Values estimated by a neural network for real and hypothetical materials (not calculations)

ML-r²SCAN gives Ni2HfGa [Fm-3m] a formation energy per atom of -0.55 eV per atom.
ML-r2SCAN+rVV10 predicts that hexagonal Pt2B(0001)/delafossite PtCoO2(0001), lattice match 3 (remark: this method failed a lab check) has an ideal work of separation (W_sep) of 5.26 J/m2.
ML-r²SCAN gives SrAgSbS3 [P21/m] a mh of 1.26 m_0.
ML-HSE06+D3 predicts that AlZnCuAgS4 [I-4] has a formation energy per atom of -0.70 eV per atom.
an ML model of a learned potential gives amorphous Ge20As19S61 a specific mass of 2.73 g cm⁻³.
an ML model of a dielectric-dependent hybrid + spin-orbit coupling gives the PbHf0.75Sn0.25O3/PbSnO3 heterojunction grown on LaScO3(001) (remark: this method failed a lab check) a valence band offset of PbHf0.75Sn0.25O3 with respect to PbSnO3 of 0.19 eV.
ML-r2SCAN+rVV10 predicts that orthorhombic KCuO2(010)/orthorhombic AgCuS(110), lattice match 2 (remark: this method failed a lab check) has an ideal work of separation (W_sep) of 0.56 J/m2.
ML-r²SCAN gives ZrCoAl [P-62c] a ρ(300 K) of 129 uOhm cm.